Q: What does ML-r2SCAN+rVV10 give for Li2SiTe3 (Imm2)?
A: The density is 3.97 g/cm³.